Output of a DFT surrogate for known or invented materials (not calculations).

When Mg2La on BAs(001) is calculated with ML-r²SCAN with HSE06 band edges (remark: this method failed a lab check), the n-type Schottky barrier is 1.1 eV.